Approximate values from a learned model for known or invented materials.

We ran ML-r²SCAN on the neutral Vac_Zn defect in TiCo2Zn (Fm-3m, cubic) (Zn-rich chemical potentials) and found that its defect formation enthalpy ΔHf is 2.26 eV.